Ir₂Si on a diamond(110) substrate
functional: ML-r2SCAN with HSE06 band edges
remark: this method failed a lab check
Schottky barrier height for electrons: 4.48 eV

CaBi2 on Si(111)
functional: ML-r2SCAN with HSE06 band edges
remark: this method failed a lab check
Schottky barrier height for electrons: 0.55 eV

VPd₂ on a 4H-SiC(0001̄) substrate
functional: ML-r2SCAN with HSE06 band edges
remark: this method failed a lab check
Schottky barrier height for electrons: 1.17 eV

PdSi on an AlAs(110) substrate
functional: ML-r2SCAN with HSE06 band edges
remark: this method failed a lab check
Schottky barrier height for electrons: 0.98 eV

Nb₃Sn on a H-terminated diamond(100) substrate
functional: ML-r2SCAN with HSE06 band edges
remark: this method failed a lab check
Schottky barrier height for electrons: 4.91 eV

TaRh₃ on a Ga₂AsSb(001) substrate
functional: ML-r2SCAN with HSE06 band edges
remark: this method failed a lab check
Schottky barrier height for electrons: 0.21 eV

Nb₂AlC on a CdS(0001) substrate
functional: ML-r2SCAN with HSE06 band edges
remark: this method failed a lab check
Schottky barrier height for electrons: -0.19 eV

NbCr₂ on a ZnO(101̄0) substrate
functional: ML-r2SCAN with HSE06 band edges
remark: this method failed a lab check
Schottky barrier height for electrons: -0.10 eV

ZrSi on a diamond(111) substrate
functional: ML-r2SCAN with HSE06 band edges
remark: this method failed a lab check
Schottky barrier height for electrons: 4.08 eV

TaGe2 on F-terminated diamond(001)
functional: ML-r2SCAN with HSE06 band edges
remark: this method failed a lab check
Schottky barrier height for electrons: 1.27 eV

Zr3Cu4Si2 on AlGaSb2(001)
functional: ML-r2SCAN with HSE06 band edges
remark: this method failed a lab check
Schottky barrier height for electrons: 0.48 eV

ZrIr₂ on a β-Ga₂O₃(010) substrate
functional: ML-r2SCAN with HSE06 band edges
remark: this method failed a lab check
Schottky barrier height for electrons: 0.28 eV

RhO₂ on a 4H-SiC(0001) substrate
functional: ML-r2SCAN with HSE06 band edges
remark: this method failed a lab check
Schottky barrier height for electrons: 1.86 eV

HfRh₃ on an InAlAs₂(001) substrate
functional: ML-r2SCAN with HSE06 band edges
remark: this method failed a lab check
Schottky barrier height for electrons: 0.61 eV

Er₂Pt on an AlGaN₂(0001̄) substrate
functional: ML-r2SCAN with HSE06 band edges
remark: this method failed a lab check; 4f levels left out
Schottky barrier height for electrons: 1.65 eV

ZrOs2 on ZnO(10-10)
functional: ML-r2SCAN with HSE06 band edges
remark: this method failed a lab check
Schottky barrier height for electrons: -0.24 eV